Predictions of a model fitted to DFT for known or invented materials (not first-principles results)

Formula  Functional  Remark  Formation energy [eV/atom]
a-SiO2-Y2O3 (molar ratio 94.2:5.8)  ML-r2SCAN+rVV10  a learned potential made the glass  -3.05
a-SiO2–CaO (74 mol% SiO2, 26 mol% CaO)  ML-r2SCAN+rVV10  a learned potential made the glass  -3.09